Approximate values: calculated results with some random noise added.

When the N_O-V_Al associate in θ-Al2O3 (remark: N_O–v_Al can rearrange into a lower defect) is treated with approximate DFT-r2SCAN, the metastable (-/2-) level relative to the valence band maximum is about 1.35 eV.
The predicted metastable (+/0) level relative to the valence band maximum for the Mg_Si-S_O associate in α-quartz SiO2 (No. 154) (remark: Mg_Si–S_O(+1) may not be converged), using approximate DFT-r2SCAN, is about 1.79 eV.
For the Al_Y-F_O associate in bixbyite Y2O3, the (2+/+) level's depth below the conduction band minimum expected from approximate DFT-HSE06 is about 4.58 eV.
Going by approximate r²SCAN+rVV10 with HSE06 band edges, the barrier height Φ_Bn for a nickel monosilicide (111) contact on KAgO(110) (remark: this method failed a lab check: a barrier's change between two metals on one substrate) should be about 0.10 eV.
When Ti-terminated pentatitanium trisilicide (0001) with a chromium(110) overlayer is treated with approximate r²SCAN+rVV10, the work of interfacial separation per unit area is 2.31 J m⁻².
Property: E_bind for Al_Zr^- + Ge_Zr^0 ⇌ (Al_Zr–Ge_Zr)^- (positive if bound); system: the Al_Zr-Ge_Zr associate in monoclinic ZrO2 (No. 14); approximate PBE0 value: 0.4 eV.
For the V_O-V_O associate in wurtzite BeO, we find the approximate DFT-HSE06 E_bind for neutral defects (positive if bound) to be -0.34 eV.
Approximate r²SCAN (Ansatz, mesh ang: 45) ΔE_seg per defect for a Σ27(115) grain boundary in Co with O in hole 1: -0.69 eV.
